crystal & method & contact potential [eV] \\
\hline
NdMg2 (110) (Fd-3m)/Sn (110) (I4_1/amd) stack & ML-r2SCAN+rVV10 & -1.2 \\
RuAl (110) (Pm-3m)/Al (100) (Fm-3m) stack, lattice match 4 & ML-r2SCAN+rVV10 & 0.5 \\
Ir (111) (Fm-3m)/Ni3Si (111) (Pm-3m) stack, lattice match 3 & ML-r2SCAN+rVV10 & 0.4 \\
TaSe3 (10-1) (P2_1/m)/Ru (0001) (P6_3/mmc) stack & ML-r2SCAN+rVV10 & 0.1 \\
CoGa3 (111) (P4_2/mnm)/Fe4N (100) (Pm-3m) stack & ML-r2SCAN+rVV10 & 0.4 \\
Ir (100) (Fm-3m)/Co2FeGa (100) (Fm-3m) stack & ML-r2SCAN+rVV10 & 1.5 \\
TaB2 (10-11) (P6/mmm)/Ni3P (101) (I-4) stack & ML-r2SCAN+rVV10 & -0.4 \\
NiSb2 (010) (Pnnm)/YH2 (111) (Fm-3m) stack & ML-r2SCAN+rVV10 & 1.8 \\
Y3Ge4 (001) (Cmcm)/Ta2AlC (0001) (P6_3/mmc) stack & ML-r2SCAN+rVV10 & -1.1 \\
Pt (111) (Fm-3m)/HfSi2 (010) (Cmcm) stack & ML-r2SCAN+rVV10 & 1.5 \\
NbRh3 (110) (Pm-3m)/HoS (100) (Fm-3m) stack & ML-r2SCAN+rVV10 & 1.9 \\
P63/mmc Ti2GaN(0001) on P-31m Ta2N(0001) & ML-r2SCAN+rVV10 & 0.0 \\
Pd4Se (110) (P-42_1c)/Er (10-11) (P6_3/mmc) stack & ML-r2SCAN+rVV10 & 1.4 \\
FeSn2 (100) (I4/mcm)/TbZn (110) (Pm-3m) stack & ML-r2SCAN+rVV10 & 0.5 \\
P63/mmc Hf(0001) on Pm-3n Nb3Ge(100) & ML-r2SCAN+rVV10 & 0.6 \\
Ru (0001) (P6_3/mmc)/Au (111) (Fm-3m) stack & ML-r2SCAN+rVV10 & -0.2 \\